{"formula": "Y in the Pd matrix (T = 450 K)", "xc": "ML-r2SCAN", "ΔG_seg (bulk → GB) [eV]": -0.49}
{"formula": "Tl2AgNbS4", "sg": "Fddd, orthorhombic", "xc": "ML-r2SCAN+rVV10", "conduction-band effective mass [m_e]": 1.42}